Learned estimates of DFT results for known or invented materials (not simulated directly).

## NaCl (110) covered by Zn (0001)
ML-r2SCAN+rVV10 with HSE06 band edges results
barrier height ΦBn: 2.8 eV

## GeAu2F8 (P21/c)
ML-r2SCAN meta-GGA results
remark: without LO-TO splitting
ω_max(Γ): 687 cm^-1

## Sb (01-12)–ML MoTe2 interface
ML-r2SCAN+rVV10 results
unrelaxed separation energy per unit area: 0.4 J/m^2

## Ir3Ru on top of Al2O3, with 4.5 interfacial O atoms per nm²
ML-r2SCAN meta-GGA results
remark: a learned potential made the glass
unrelaxed interfacial separation energy per unit area: 1.7 J/m^2

## amorphous Nb0.9Al0.1O2.4 on Si3Ge
ML-r2SCAN with hybrid band edges results
remark: a learned potential made the glass; this method failed a lab check
conduction band lineup (Nb0.9Al0.1O2.4 measured from Si3Ge): 0.3 eV

## YFe2SiN (Cmcm)
ML-r2SCAN meta-GGA results
formation energy from the elements: -0.8 eV per atom

## a-Si22Sb20S29Se29
ML-r2SCAN+D3 results
remark: a learned potential made the glass
predicted band gap excluding tail states: 2.0 eV

## BaMnNiPbF16 (P63mc)
ML-r2SCAN+rVV10 results
incompressibility: 35 GPa

## Cd2SeTe (110) contacted by Y5Ge3
ML-r2SCAN meta-GGA results
γ_int: -1.2 J/m^2

## Cu3POSe3 (Cm), N on Se's site
an ML model of the study of a defect (r2SCAN, against HSE06's band edges) results
remark: further charges may be stable
E_f(defect) at EF = (EV + EC)/2 for the most favorable chemical potentials: 2.0 eV

## Mg2Sn5Se12 (P2/m)
ML-r2SCAN meta-GGA results
electron effective mass m*: 0.3 m0

## amorphous Hf80K20 oxynitride with 30% N
ML-r2SCAN+rVV10 results
remark: a learned potential made the glass
elastic modulus: 118 GPa

## P63mc CdSe(11-20) on Fm-3m MnS(100)
ML-r2SCAN+rVV10 with HSE06 band edges results
valence band lineup (CdSe measured from MnS): -0.4 eV

## Sc3TlC (Pm-3m), (210) surface
ML-r2SCAN meta-GGA results
WF: 3.2 eV

## In0.375Ga0.625As0.6875Sb0.3125/In0.375Ga0.625As0.8125Sb0.1875 on InSb(001)
ML-HSE06+SOC results
remark: this method failed a lab check
valence band lineup (In0.375Ga0.625As0.6875Sb0.3125 measured from In0.375Ga0.625As0.8125Sb0.1875): 0.0 eV

## TiO2-terminated BaTiO3 (001) covered by Ta (110)
ML-r2SCAN+rVV10 results
remark: this method failed a lab check
work of interfacial separation per unit area: 3.2 J/m^2

## tetragonal InGaAs2 (100) [zincblende (110)] on a rhombohedral ZnSnF6 (01-12) substrate
ML-r2SCAN+rVV10 with HSE06 band edges results
valence band lineup (InGaAs2 measured from ZnSnF6): 5.5 eV

## a-B0.5Ca0.27Si0.23O0.884N0.397
ML-r2SCAN meta-GGA results
remark: a learned potential made the glass
static relative permittivity εr: 8

## a-Al0.72La0.28O0.704N0.531
ML-r2SCAN with HSE06's shift results
remark: a learned potential made the glass; this method failed a lab check
predicted Tauc-plot optical bandgap: 4.0 eV

## trigonal BeF2 (10-10) on a tetragonal CuInSe2 (110) substrate
ML-r2SCAN+rVV10 with HSE06 band edges results
valence band lineup (BeF2 measured from CuInSe2): -6.2 eV

## Mg3Zr3CdSe10 (I4/mmm)
ML-HSE06 hybrid DFT results
ε_inf: 7.8

## Ca2Mg3Ag2 (C2/m)
ML-r2SCAN meta-GGA results
incompressibility: 40 GPa

## Lu2YSiC (Cmcm)
ML-r2SCAN meta-GGA results
formation energy from the elements: -0.6 eV per atom

## amorphous La81Sc19 oxide
ML-r2SCAN meta-GGA results
remark: a learned potential made the glass
static relative permittivity εr: 26